Rough figures, taken from calculations and perturbed at random.

The short answer is that the approximate HSE06 metastable (6+/5+) thermodynamic transition level below the conduction band edge for N on O's site next to a vacancy of O in hexagonal La2O3 (P-3m1) (remark: N_O–v_O(+6) has rearranged away from the named sites; N_O–v_O(+6) may not be converged; a level of N_O–v_O may be missing) is about 3.7 eV.
The metastable (2+/+) thermodynamic transition level below the conduction band edge obtained with approximate HSE06 for carbon replacing oxygen in A-type La2O3 (remark: the host may rearrange around C_O(+2)) is about 2.83 eV.
The approximate HSE06 data give the metastable (0/−) thermodynamic transition level below the conduction band edge for a defect pair of silicon replacing zirconium and silicon replacing zirconium in m-ZrO2 as 0.67 eV.
The approximate HSE06 metastable (0/−) thermodynamic transition level below the conduction band edge for a defect pair of a vacancy on the gallium sublattice and aluminum replacing gallium in InGaZnO4 (P2/m, monoclinic, ordered alloy) (remark: the host may rearrange around Al_Ga–v_Ga(0); Al_Ga–v_Ga can rearrange into a lower defect) is about 1.19 eV.
Approximate HSE06 metastable (−/2−) thermodynamic transition level below the conduction band edge for a defect pair of interstitial fluorine and interstitial fluorine in alpha-quartz SiO2 (P3_221, trigonal): about 5.02 eV.
Density functional theory with approximate HSE06 puts the metastable (−/2−) thermodynamic transition level below the conduction band edge for a vacancy of O next to a vacancy of Zr in monoclinic ZrO2 (P21/c) at about 3.71 eV.
Checked the approximate HSE06 metastable (0/−) thermodynamic transition level below the conduction band edge for a defect pair of a vacancy on the zinc sublattice and nitrogen replacing selenium in zinc-blende ZnSe (F-43m, cubic) (remark: the host may rearrange around N_Se–v_Zn(0); N_Se–v_Zn can rearrange into a lower defect) and got about 1.90 eV.
For N on P's site next to a vacancy of In in zinc-blende InP (F-43m) (remark: N_P–v_In(+1) can rearrange into a lower defect; the host may rearrange around N_P–v_In(+1); N_P–v_In can rearrange into a lower defect), the metastable (2+/+) thermodynamic transition level below the conduction band edge at the approximate HSE06 level of theory is 1.4 eV.
For the metastable (−/2−) thermodynamic transition level below the conduction band edge for Al on Si's site next to P on Si's site in Si2N2O (Cmc21), the approximate HSE06 value is 1.9 eV.
The value we adopt for the approximate HSE06 metastable (3−/4−) thermodynamic transition level below the conduction band edge of a defect pair of the oxygen self-interstitial and silicon replacing hafnium in ferroelectric orthorhombic HfO2 (remark: some electrons of Si_Hf–O_i(-4) may be the host's own) is 0.85 eV.
This section concerns a defect pair of germanium replacing zirconium and calcium replacing zirconium in monoclinic ZrO2, whose metastable (−/2−) thermodynamic transition level below the conduction band edge in approximate HSE06 is about 3.8 eV.
Using approximate HSE06, we find that the metastable (3+/2+) thermodynamic transition level below the conduction band edge for a defect pair of scandium replacing zirconium and carbon replacing oxygen in baddeleyite (ZrO2) (remark: C_O–Sc_Zr(+3) has rearranged away from the named sites) is 2.3 eV.
For Sb on Sn's site next to a vacancy of Sn in rutile SnO2 (P42/mnm) (remark: Sb_Sn–v_Sn can rearrange into a lower defect), approximate HSE06 gives the metastable (−/2−) thermodynamic transition level below the conduction band edge as 1.01 eV.
Entry for a defect pair of interstitial hydrogen and zirconium replacing scandium in cubic Sc2O3: approximate HSE06 metastable (+/0) thermodynamic transition level below the conduction band edge = 4.15 eV.
For the metastable (+/0) thermodynamic transition level below the conduction band edge for Al on Ga's site next to N on O's site in InGaZnO4 (P2/m, an ordered alloy), the approximate HSE06 value is 1.73 eV.
Property: metastable (+/0) thermodynamic transition level below the conduction band edge; system: a defect pair of sulfur replacing phosphorus and oxygen replacing phosphorus in zinc-blende GaP (remark: the host may rearrange around O_P–S_P(0)); approximate HSE06 value: 1.40 eV.
